Predictions of a model fitted to DFT (not calculations)

Calculations on the ZrO2–crystalline Ta3TiN4 interface with ML-r²SCAN (remark: a learned potential made the glass; this method failed a lab check) yield a WF_eff of 4.0 eV.
Calculations on the Al2O3–IrTa interface with ML-r²SCAN (remark: a learned potential made the glass; this method failed a lab check) yield a WF_eff of 4.1 eV.
Calculations on Ca3W on amorphous Al2O3 with 4.5 O/nm² between them with ML-r²SCAN (remark: a learned potential made the glass; this method failed a lab check) yield a WF_eff of 3.2 eV.
Calculations on the SiO2–BaTl interface with ML-r²SCAN (remark: a learned potential made the glass; this method failed a lab check) yield a WF_eff of 2.9 eV.